Approximate values: calculated results with some random noise added.

Note on a complex of silicon replacing aluminum and silicon replacing aluminum in zinc-blende AlAs: binding energy (positive = bound) for neutral defects with approximate HSE06 is 0.53 eV.
[approximate HSE06] The binding energy (positive = bound) for neutral defects for a complex of sulfur replacing nitrogen and sulfur replacing nitrogen in c-BN is about 0.88 eV.
In approximate HSE06, the binding energy (positive = bound) for neutral defects associated with C on Si's site next to O on C's site in 4H-SiC (P63mc) is about 2.00 eV.
Applied to a complex of beryllium replacing boron and a missing boron atom in h-BN (#194) (remark: Be_B–v_B(0) can rearrange into a lower defect; Be_B–v_B(0) has rearranged away from the named sites; Be_B–v_B can rearrange into a lower defect; v_B can rearrange into a lower defect), approximate HSE06 gives the binding energy (positive = bound) for neutral defects as 2.6 eV.
With approximate HSE06, the binding energy (positive = bound) for neutral defects for Sn on Si's site next to interstitial O in alpha-quartz SiO2 (P3221) is -0.5 eV.
The value we adopt for the approximate HSE06 binding energy (positive = bound) for neutral defects of a complex of magnesium replacing silicon and phosphorus replacing silicon in 4H-SiC (#186) is about 2.7 eV.
Evaluating the binding energy (positive = bound) for neutral defects for a complex of zinc replacing aluminum and a hydrogen interstitial defect in α-Al₂O₃ with approximate HSE06 gives about 6.0 eV.
We report the approximate HSE06 binding energy (positive = bound) for neutral defects for a complex of yttrium replacing titanium and yttrium replacing titanium in anatase TiO₂ (#141) as 0.03 eV.
Method: approximate HSE06; property: binding energy (positive = bound) for neutral defects; structure: a complex of aluminum replacing zirconium and chlorine replacing oxygen in monoclinic ZrO₂; value: about 5.31 eV.
For a system consisting of a complex of gallium replacing tin and sodium replacing tin in α-SnO (#129), the approximate HSE06 binding energy (positive = bound) for neutral defects is 1.07 eV.
The short answer is that the approximate HSE06 binding energy (positive = bound) for neutral defects for a complex of magnesium replacing zinc and a lithium interstitial defect in wurtzite ZnO is -0.04 eV.
When a complex of aluminum replacing gallium and iron replacing gallium in monoclinic Ga₂O₃ is treated with approximate HSE06, the binding energy (positive = bound) for neutral defects is -0.37 eV.
